Estimates, from a fitted model

Columns: ML-estimated band-gap energy [eV]; ML-estimated room-temperature thermal conductivity [W/m·K]; ML-estimated formation energy [eV/at.]
Cs2P2PdS6: 2.13, 0.95, -0.8
CuIn0.3Ga0.7S1.88Se0.12: 1.98, 2.69, -0.69
Pr0.48Tb0.52MnSbO: 0.64, 2.66, -1.9
Eu3Ho6S4Se12C2: 1.42, 1.01, -1.7
As7I2F8: 2.70, 1.07, -1.3
ZnSc2S3.85O0.15: 2.15, 3.29, -1.9
Sn0.82Co0.18O2: 3.10, 14.3, -1.8
ClO (chlorine monoxide): 4.73, 2.28, -0.15
K3In3Si7S20: 3.15, 1.15, -1.0
Eu5ZrCl6O4: 1.93, 1.71, -3.1
SrTlSb (Pnma): 0.45, 0.99, -0.68
PbEr0.9Y0.1O2Cl: 3.57, 1.44, -2.6
K2SBr6: 2.07, 0.71, -0.9
Sr1.6Mg0.4H3NO6: 4.07, 1.29, -1.7
Mg3Sn(InSe4)2: 1.84, 1.25, -0.9
BiSeCl (bismuth selenochloride): 1.52, 0.98, -0.67